orthorhombic AuAlSi(310) surface (space group Cmce, orthorhombic)
functional: ML-r2SCAN
γ_surf: 0.83 J/m^2